These calculated values have been blurred a little, so none is exact

With approximate DFT-HSE06, we obtain for a nearest-neighbor Vac_O–N_O pair in monoclinic ordered Hf₀.₅Zr₀.₅O₂ (Pc, no. 7) (long-range-ordered alloy) (remark: a level of N_O–v_O may be missing) a (2-/3-) triple acceptor level below the conduction band of -0.48 eV.
With approximate DFT-HSE06, we obtain for a nearest-neighbor Hᵢ–Vac_Hf pair in o-HfO₂ (Pca2₁, no. 29) (remark: v_Hf–H_i(-5) may not be converged) a (3-/5-) transition level below the conduction band of 0.64 eV.
Calculations on Mg on Sn's site in rutile SnO2 (P42/mnm) with approximate DFT-HSE06 yield a (0/-) acceptor level below the conduction band of 1.74 eV.
Calculations on As on Ga's site next to Cu on Ga's site in zinc-blende GaAs (F-43m) with approximate DFT-HSE06 (remark: at or just beyond a band edge in HSE06) yield a (-/2-) double acceptor level below the conduction band of -0.01 eV.
With approximate DFT-HSE06, we obtain for a nearest-neighbor Y_Ge–Y_Ge pair in quartz-type GeO₂ (remark: Y_Ge–Y_Ge(-2) has rearranged away from the named sites) a (0/2-) transition level below the conduction band of 2.8 eV.
With approximate DFT-HSE06, we obtain for a nearest-neighbor Y_Zr–F_O pair in monoclinic ZrO₂ a (0/-) acceptor level below the conduction band of -0.16 eV.